These calculated values have been blurred a little, so none is exact

Crystal  Space group  Case  Theory  Remark  Result
alpha-quartz silicon(IV) oxide  -  complex formed by a phosphorus atom occupying a silicon lattice site and a germanium atom occupying a silicon lattice site  approximate HSE06  the host may rearrange around Ge_Si–P_Si(-1)  transition level above valence band (+1/-1) 5.49 eV
monoclinic hafnium dioxide  P2₁/c, #14  complex formed by a magnesium atom occupying a hafnium lattice site and a lutetium atom occupying a hafnium lattice site  approximate HSE06  the host may rearrange around Lu_Hf–Mg_Hf(+1); the host may rearrange around Lu_Hf–Mg_Hf(0)  transition level above valence band (+1/0) -0.12 eV
wurtzite aluminium nitride  P6₃mc, #186  complex formed by a zinc atom occupying an aluminum lattice site and a carbon atom occupying a nitrogen lattice site  approximate HSE06  C_N–Zn_Al(+4) can rearrange into a lower defect; C_N–Zn_Al(+4) may not be converged; C_N–Zn_Al(+3) has rearranged away from the named sites  transition level above valence band (+4/+3) 0.57 eV
diamond cubic elemental silicon  -  complex formed by substitutional tin and substitutional gold  approximate HSE06  -  transition level above valence band (+1/0) 0.67 eV